These calculated values have been blurred a little, so none is exact.

The approximate PBE0 functional places the (−/2−) defect level above the top of the valence band for a vacant Al site complexed with a Ga substitutional on Al in wurtzite AlN (No. 186) (remark: Ga_Al–v_Al can rearrange into a lower defect) at 2.77 eV.
If you need the (7+/5+) defect level above the top of the valence band for a W substitutional on In complexed with a N substitutional on O in InGaZnO4 (No. 10, ordered alloy structure) (remark: N_O–W_In(+7) has rearranged away from the named sites; N_O–W_In(+7) may not be converged; N_O–W_In(+5) is lower with its parts further apart; the host may rearrange around N_O–W_In(+5); N_O–W_In(+5) may not be converged), approximate PBE0 gives 0.51 eV.
Method: approximate r²SCAN; property: (+/0) defect level above the top of the valence band; structure: P on In's site next to a vacancy of In in zinc-blende InP (F-43m) (remark: P_In–v_In(+1) can rearrange into a lower defect; P_In–v_In can rearrange into a lower defect); value: 0.1 eV.
The value we adopt for the approximate r²SCAN (−/2−) defect level above the top of the valence band of B on Si's site next to C on Si's site in beta-Si3N4 (P63/m) is about 3.37 eV.
Based on approximate HSE, the (−/3−) defect level above the top of the valence band for F on O's site next to interstitial O in hexagonal La2O3 (P-3m1) (remark: F_O–O_i(-1) has rearranged away from the named sites; the host may rearrange around F_O–O_i(-3)) is estimated at about 5.3 eV.
What does approximate r²SCAN give for the (−/2−) defect level above the top of the valence band of a vacant Ga site complexed with a Mg substitutional on Ga in zincblende GaP (remark: Mg_Ga–v_Ga(-1) can rearrange into a lower defect; Mg_Ga–v_Ga can rearrange into a lower defect)? 0.2 eV.
For a system consisting of a Mg substitutional on In complexed with an Al substitutional on In in cubic In2O3, the approximate r²SCAN (0/−) defect level above the top of the valence band is about 0.53 eV.
For a vacant O site complexed with a vacant Hf site in ordered Hf0.5Zr0.5O2 (No. 7, ordered alloy structure), the (2−/3−) defect level above the top of the valence band at the approximate r²SCAN level of theory is 4.17 eV.
Density functional theory with approximate r²SCAN puts the (+/0) defect level above the top of the valence band for a vacant La site complexed with a N substitutional on O in A-La2O3 (remark: the host may rearrange around N_O–v_La(0)) at about 1.86 eV.
